According to ML-DFT (r2SCAN), Cr3ZrO2 (Pmmn) has an incompressibility of 127 GPa.

According to ML-DFT (r2SCAN), Ni9GaAs2 (P4/mmm) has an incompressibility of 207 GPa.

According to ML-DFT (r2SCAN), orthorhombic Zn4OF6 (P212121, orthorhombic) has an incompressibility of 111 GPa.

According to ML-DFT (r2SCAN), Sc8Si40Ge24Te7Se (Cmcm) has an incompressibility of 73 GPa.

According to ML-r²SCAN+U, CrHg10PO12 (P-1) has an incompressibility of 34 GPa.

According to ML-DFT (r2SCAN), tetragonal Ta3Zn2Au2 intermetallic (I4/mmm, tetragonal) has an incompressibility of 169 GPa.

According to ML-DFT (r2SCAN), rhombohedral sodium strontium hafnium nitride (Na2SrHf2N4) (R-3m, rhombohedral) has an incompressibility of 96 GPa.

According to ML-DFT (r2SCAN), hexagonal BaY3Sn2Au4 intermetallic (P-62m, hexagonal) has an incompressibility of 71 GPa.